These calculated values have been blurred a little, so none is exact

## baddeleyite-type HfO2, complex of a C_O substitution and F replacing an O atom
approximate HSE06 results
remark: C_O–F_O(+7) has rearranged away from the named sites; C_O–F_O(+7) may not be converged; C_O–F_O(+5) may not be converged
+7/+5 ionization level above the VBM: 2.02 eV

## Hf0.5Zr0.5O2 in hafnia's polar orthorhombic form, with Hf and Zr in alternate (001) planes, nearest-neighbour pair of Al at a site normally held by Hf and substitutional Ta on the Hf site
approximate HSE06 results
remark: some electrons of Al_Hf–Ta_Hf(-4) may be the host's own; Al_Hf–Ta_Hf(-4) may not be converged; some electrons of Al_Hf–Ta_Hf(-5) may be the host's own; Al_Hf–Ta_Hf(-5) may not be converged
location of ε(-4/-5) above the valence band edge: 5.29 eV

## Si-I, Au on the Si sublattice as a nearest neighbour of the N_Si substitutional defect
approximate HSE06 results
remark: at or just beyond a band edge in HSE06
-1/-2 level, VBM-referenced: 1.12 eV

## monoclinic ZrO2, H at an interstitial site next to La substituting for Zr
approximate HSE06 results
energy of the 0/-2 transition above the valence band top: 4.43 eV

## wurtzite GaN, one Mg atom in place of a host Ga atom in the first coordination shell of Be occupying one Ga site
approximate HSE06 results
remark: the host may rearrange around Be_Ga–Mg_Ga(+1)
transition level above valence band (+1/-1): 0.45 eV

## bixbyite Y2O3, Si_Y substitutional defect immediately neighbouring N occupying one O site
approximate HSE06 results
ε(+4/+3) − E_V: 1.69 eV

## corundum (Al2O3), Si_Al substitutional defect in the first coordination shell of a single Hf atom replacing Al
approximate HSE06 results
ε(0/-2) above the valence band maximum: 7.09 eV

## wurtzite ZnO (P63mc), S_O-V_Zn complex
approximate HSE06 results
remark: S_O–v_Zn(+4) can rearrange into a lower defect; S_O–v_Zn(+4) may not be converged; S_O–v_Zn can rearrange into a lower defect
transition level above valence band (+4/+1): 1.17 eV

## α-quartz SiO2, As on Si's site next to C on O's site
approximate HSE06 results
remark: As_Si–C_O(+4) may not be converged; As_Si–C_O can rearrange into a lower defect; the host may rearrange around As_Si–C_O(+2); the host may rearrange around As_Si–C_O(+4)
transition level above valence band (+4/+2): 0.61 eV

## cubic diamond (C), 1NN complex of the P-on-C substitution with the Mg-on-C substitution
approximate HSE06 results
thermodynamic 0/-1 level above the valence band: 3.17 eV

## wurtzite AlN (P63mc), Mg_Al substitutional defect in the first coordination shell of C on the N sublattice
approximate HSE06 results
remark: C_N–Mg_Al(+5) can rearrange into a lower defect; C_N–Mg_Al(+5) may not be converged; C_N–Mg_Al(+4) can rearrange into a lower defect; C_N–Mg_Al(+4) may not be converged
transition level above valence band (+5/+4): 0.04 eV

## 4H-SiC, P_Si-N_i pair
approximate HSE06 results
location of ε(+1/0) above the valence band edge: 1.96 eV

## bulk 2H-MoS2, Cl_S-F_S complex
approximate HSE06 results
remark: Cl_S–F_S(+2) has its parts in two layers
+2/+1 thermodynamic level (from VBM): 0.46 eV

## β-Ga2O3, C on O's site next to Ca on Ga's site
approximate HSE06 results
remark: the host may rearrange around C_O–Ca_Ga(+3); C_O–Ca_Ga(+3) may not be converged; the host may rearrange around C_O–Ca_Ga(+1)
thermodynamic charge transition level (+3/+1) from the valence band: 2.31 eV

## crystalline InGaZnO4, with Ga and Zn ordered in rows, Sn in place of one In atom paired with the Ga vacancy
approximate HSE06 results
remark: the host may rearrange around Sn_In–v_Ga(+1)
thermodynamic +1/-1 level above the valence band: 1.56 eV

## hexagonal BN, first-neighbour pair formed by the B monovacancy and Si occupying one B site
approximate HSE06 results
remark: Si_B–v_B(-3) may not be converged
position of the -2/-3 level above the VBM: 5.51 eV

## zinc-blende GaAs (F-43m), O-on-As substitution paired with the O_As substitutional defect at nearest-neighbour distance
approximate HSE06 results
remark: the host may rearrange around O_As–O_As(0)
ε(+2/0) − E_V: 0.61 eV

## rock-salt MgO, F on O's site next to N on O's site
approximate HSE06 results
position of the +2/+1 level above the VBM: 0.49 eV

## zinc-blende ZnS, V_S-V_S complex
approximate HSE06 results
transition level above valence band (+4/+2): 0.21 eV

## cubic InP (F-43m), Cd_In substitutional defect directly beside the In vacancy
approximate HSE06 results
remark: Cd_In–v_In can rearrange into a lower defect; at or just beyond a band edge in HSE06
transition level above valence band (-3/-4): 1.38 eV

## zinc-blende CdTe, nearest-neighbour configuration of a single Ag atom replacing Cd and the As_Te substitutional defect
approximate HSE06 results
location of ε(-1/-2) above the valence band edge: 0.79 eV

## β-Si3N4 (P63/m), N vacancy beside a Si_N substitution
approximate HSE06 results
energy of the -2/-3 transition above the valence band top: 5.49 eV

## hafnon, HfSiO4, F_O-N_O complex
approximate HSE06 results
remark: F_O–N_O(+5) may not be converged; the host may rearrange around F_O–N_O(+5)
ε(+5/+3) − E_V: 0.84 eV

## 2H-WSe2 (P63/mmc), nearest-neighbour pair of substitutional P on the Se site and the N-on-Se substitution
approximate HSE06 results
ε(0/-1) referenced to the valence band edge: 0.72 eV